formula & theory & remark & electron barrier [eV] \\
\hline
a-Be$_{0.5}$Ta$_{0.5}$O$_{1.5}$N$_{0.17}$ on top of GaN & ML-r2SCAN with hybrid band edges & a learned potential made the glass; this method failed a lab check & 1.34 \\
a-Al$_{0.8}$Si$_{0.2}$O$_{1.37}$N$_{0.15}$ on top of monolayer MoSe$_{2}$ & ML-r2SCAN with hybrid band edges & a learned potential made the glass; this method failed a lab check & 1.75 \\
a-P$_{0.8}$Y$_{0.2}$O$_{2.3}$ on top of Si & ML-r2SCAN with hybrid band edges & a learned potential made the glass; this method failed a lab check & 3.80 \\
a-Ti$_{0.8}$Hf$_{0.2}$O$_{2}$ on top of GaN & ML-r2SCAN with hybrid band edges & a learned potential made the glass; this method failed a lab check & 0.73 \\
a-Ti$_{0.6}$Zn$_{0.4}$O$_{1.6}$ on top of GaAs & ML-r2SCAN with hybrid band edges & a learned potential made the glass; this method failed a lab check & 0.97 \\
amorphous B0.6Sm0.4O1.5 on 4H-SiC & ML-r2SCAN with hybrid band edges & a learned potential made the glass; this method failed a lab check; 4f levels left out & 1.60 \\
a-Ti$_{0.9}$Si$_{0.1}$O$_{2}$ on top of monolayer MoS$_{2}$ & ML-r2SCAN with hybrid band edges & a learned potential made the glass; this method failed a lab check & 0.53 \\
a-Zr$_{0.9}$Tb$_{0.1}$O$_{1.5}$ on top of 4H-SiC & ML-r2SCAN with hybrid band edges & a learned potential made the glass; this method failed a lab check; 4f levels left out & 0.13 \\
a-Ti$_{0.8}$Zn$_{0.2}$O$_{1.8}$ on top of GaN & ML-r2SCAN with hybrid band edges & a learned potential made the glass; this method failed a lab check & 0.77 \\
a-Nb$_{2}$O$_{5}$ on top of Si & ML-r2SCAN with hybrid band edges & a learned potential made the glass; this method failed a lab check & 0.17 \\
a-Ti$_{0.5}$Si$_{0.5}$O$_{1.71}$N$_{0.19}$ on top of 4H-SiC & ML-r2SCAN with hybrid band edges & a learned potential made the glass; this method failed a lab check & 0.50 \\
a-Hf$_{0.9}$La$_{0.1}$O$_{1.95}$ on top of monolayer MoS$_{2}$ & ML-r2SCAN with hybrid band edges & a learned potential made the glass; this method failed a lab check & 2.61 \\